Values estimated by a neural network (not calculations):

ML-r²SCAN+U+rVV10 gives Ni2CrCl6 in C2/m an energy of formation of -1.13 eV per atom.